Approximate values from a learned model for known or invented materials:

ML-r2SCAN+rVV10 with HSE06 band edges gives the cubic CaS (100)/rhombohedral Cs2O (10-14) heterojunction a valence offset (film less substrate) of -0.3 eV. ML-r2SCAN+rVV10 with HSE06 band edges predicts that I-42d CaGeN2(101) on P63/mmc BaNiO3(10-10) has a valence offset (film less substrate) of 2.0 eV. ML-r2SCAN+rVV10 with HSE06 band edges gives the trigonal MgBr2 (0001)/cubic PbTe (100) heterojunction a valence offset (film less substrate) of -3.3 eV. ML-r2SCAN+rVV10 with HSE06 band edges gives the cubic KCl (100)/orthorhombic MoO3 (100) heterojunction a valence offset (film less substrate) of 2.0 eV. ML-r2SCAN+rVV10 with HSE06 band edges gives the rhombohedral KLaTe2 (01-12)/4H SiC (10-10) heterojunction a valence offset (film less substrate) of 0.5 eV. ML-r2SCAN+rVV10 with HSE06 band edges predicts that P213 RuSi(100) on P-4m2 Si3Ge(112) [diamond structure (110)] has a valence offset (film less substrate) of 0.1 eV. ML-r2SCAN+rVV10 with HSE06 band edges predicts that the cubic LaAlO3 (110)/orthorhombic Ag3PS4 (100) heterojunction has a valence offset (film less substrate) of -1.3 eV. ML-r2SCAN+rVV10 with HSE06 band edges gives the cubic LiI (100)/rhombohedral MgTiO3 (0001) heterojunction a valence offset (film less substrate) of 2.2 eV. ML-r2SCAN+rVV10 with HSE06 band edges predicts that the orthorhombic SrCaSn (001)/orthorhombic Ag2GeS3 (100) heterojunction has a valence offset (film less substrate) of 1.4 eV. ML-r2SCAN+rVV10 with HSE06 band edges gives the monoclinic HfO2 (111)/trigonal Sm2O2S (0001) heterojunction (remark: 4f levels left out) a valence offset (film less substrate) of -1.0 eV. ML-r2SCAN+rVV10 with HSE06 band edges gives the cubic LiCl (100)/tetragonal ZnSnP2 (110) heterojunction, coincidence cell 3 a valence offset (film less substrate) of -2.9 eV. ML-r2SCAN+rVV10 with HSE06 band edges predicts that the hexagonal MoS2 (0001)/rhombohedral AlF3 (0001) heterojunction, coincidence cell 3 has a valence offset (film less substrate) of 7.0 eV. ML-r2SCAN+rVV10 with HSE06 band edges predicts that the rhombohedral GeSb2Te4 (0001)/orthorhombic Tl2BeF4 (100) heterojunction has a valence offset (film less substrate) of 2.4 eV. ML-r2SCAN+rVV10 with HSE06 band edges predicts that the cubic Cs2TeBr6 (111)/triclinic Ca2V2O7 (001) heterojunction has a valence offset (film less substrate) of 1.1 eV. ML-r2SCAN+rVV10 with HSE06 band edges predicts that the orthorhombic AlInN2 (110) [wurtzite (10-10)]/tetragonal AcOCl (001) heterojunction has a valence offset (film less substrate) of 1.8 eV. ML-r2SCAN+rVV10 with HSE06 band edges predicts that the cubic SiC2N4 (110)/cubic SrS (100) heterojunction has a valence offset (film less substrate) of -1.6 eV.